# Learned estimates of DFT results for possibly hypothetical materials

Formula & Symmetry & Functional & m$_{h}$* (DOS) [m0] \\
\hline
KAlSi$_{3}$O$_{8}$ & P$\bar{1}$ & ML-DFT (r2SCAN) & 10.4 \\
Cs$_{2}$NaMoF$_{6}$ & Fm$\bar{3}$m & ML-r²SCAN+U & 22.3 \\
CaTa$_{4}$Tl$_{4}$Cd$_{3}$O$_{20}$ & R3m & ML-DFT (r2SCAN) & 6.3 \\
Ag$_{3}$CrO$_{4}$Br & P4/nmm & ML-DFT (r2SCAN) & 2.37 \\
La$_{2}$ZnMnO$_{6}$ & P2$_{1}$/c & ML-r²SCAN+U & 2.66 \\
MgMo$_{2}$O$_{7}$ & P3$_{2}$ & ML-r²SCAN+rVV10 & 15.0 \\
KCaGaF$_{6}$ & P321 & ML-DFT (r2SCAN) & 32.8 \\
RbBeNiS$_{2}$ & Pcca & ML-r²SCAN+rVV10 & 6.2 \\
BaSbAsO$_{6}$ & P$\bar{3}$1c & ML-r²SCAN+U & 12.0 \\
Ca$_{2}$ZrO$_{4}$ & P4$_{3}$22 & ML-DFT (r2SCAN) & 9.5 \\
Cd(H2SO4)2(HSO4)2 & P-1 & ML-r²SCAN+rVV10 & 12.0 \\
Y$_{2}$ThSnP$_{2}$Se$_{11}$ & P$\bar{1}$ & ML-r²SCAN+rVV10 & 3.23 \\